Rough figures, taken from calculations and perturbed at random

o-HfO2 (Pca21), Mg-on-Hf substitution neighboring a Ta-on-Hf substitution by approximate hybrid DFT (HSE06) (remark: some electrons of Mg_Hf–Ta_Hf(-5) may be the host's own; Mg_Hf–Ta_Hf(-5) may not be converged; some electrons of Mg_Hf–Ta_Hf(-6) may be the host's own; Mg_Hf–Ta_Hf(-6) may not be converged) => transition level above valence band (-5/-6) 5.7 eV
wurtzite GaN (P63mc), Ca on Ga's site next to Zn on Ga's site by approximate hybrid DFT (HSE06) => transition level above valence band (-1/-2) 1.08 eV
alpha-quartz SiO2 (P3221), Zr-on-Si substitution neighboring an interstitial Cu atom by approximate hybrid DFT (HSE06) => binding energy (positive if they attract) (Zr_Si(0) + Cu_i(+1) → Zr_Si–Cu_i(+1)) 0.33 eV
3C-SiC (F-43m), N on C's site next to N on C's site by approximate hybrid DFT (HSE06) => binding energy (positive if they attract) (N_C(+1) + N_C(+1) → N_C–N_C(+2)) -0.15 eV